Estimated by a model fitted to DFT

Formula & Functional & Work of separation W$_{sep}$ [J/m²] \\
\hline
SrF$_{2}$(110)/AgCl(100) stack & ML-estimated r2SCAN+rVV10 & 0.62 \\